Surrogate-model predictions

Task: estimate the surrogate HSE06 hybrid DFT result for As on Zr's site next to interstitial vanadium (V, which isn't a vacancy) in monoclinic ZrO2 (P21/c).
Answer: binding energy (positive if they attract) (As_Zr(-2) + vanadium_i(0) → As_Zr–vanadium_i(-2)) 1.82 eV

Q: What does ML-predicted r2SCAN give for Al migration by the interstitial mechanism in HfO2 (P21/c) (monoclinic, charge -1)?
A: The diffusion barrier is 2.15 eV.

Task: estimate the ML-predicted HSE06 result for substitutional K on the Si site paired with one Cu atom in an interstitial position at nearest-neighbour distance in 3C-SiC (remark: shallow levels aren't counted).
Answer: +1/0 ionization level above the VBM 0.45 eV

Task: estimate the surrogate HSE06 result for the nearest-neighbour configuration of Zr at a site normally held by Ge and the F_O substitutional defect in rutile GeO2.
Answer: charge-conserving binding energy for F_O(+1) + Zr_Ge(0) → F_O–Zr_Ge(+1) 0.17 eV

Task: estimate the surrogate HSE06 result for the As-on-Zn substitution immediately neighbouring Re on the Zn sublattice in InGaZnO4 (P2/m) (an ordered alloy).
Answer: binding energy (positive if they attract) (Fermi level at mid-gap) -1.09 eV

Task: estimate the ML-r2SCAN result for O interstitial in charge state -2 in GaN (P63mc) (wurtzite).
Answer: migration enthalpy 2.09 eV

Q: What does ML-HSE06 give for a complex of the Hf_Zn substitutional defect and Ga substituting for Zn at nearest-neighbour separation in zinc-blende ZnSe (F-43m)?
A: The neutral complex dissociation energy is 0.33 eV.

Task: estimate the ML-estimated HSE06 result for a complex of Si substituting for Ga and a Cl interstitial in CuAu-I ordered InGaAs2 (an ordered alloy) (remark: shallow levels aren't counted).
Answer: E(+2/0) − E_VBM 0.11 eV

Q: What does estimated DFT-HSE06 give for interstitial vanadium neighboring a substitutional platinum dopant in silicon?
A: The binding energy (positive if they attract) (Pt_Si(-1) + vanadium_i(0) → Pt_Si–vanadium_i(-1)) is 1.54 eV.

Task: estimate the ML-predicted HSE06 result for I on O's site next to interstitial Li in θ-Al2O3 (C2/m) (remark: shallow levels aren't counted).
Answer: transition level above valence band (+2/0) 5.31 eV

Q: What does ML-estimated HSE06 give for the +2 state of W atom at an interstitial site in zinc-blende GaAs?
A: The rate-limiting migration barrier is 1.26 eV.

Q: What does estimated HSE06 give for As on N's site next to K on Al's site in wurtzite AlN?
A: The fixed-charge binding energy (q = -1) is 1.23 eV.

Task: estimate the estimated HSE06 result for the Al_Si-Br_O complex in low quartz (SiO2).
Answer: complex binding energy, Al_Si(-1) + Br_O(+1) → Al_Si–Br_O(0) 1.83 eV

Task: estimate the ML-HSE06 result for the first-neighbour pair formed by an extra C atom between lattice sites and a single Sc atom replacing Sn in rutile SnO2 (P42/mnm) (remark: shallow levels aren't counted).
Answer: ε(+3/+1) referenced to the valence band edge 2.45 eV

Task: estimate the ML-predicted r2SCAN result for Sr on Ni moving with a neighbouring V_Ni in Ni (Fm-3m) (fcc).
Answer: migration barrier 1.69 eV

Task: estimate the ML-estimated HSE06 result for I on O's site next to Si on Ga's site in β-Ga2O3.
Answer: fixed-charge binding energy (q = +5) -1.49 eV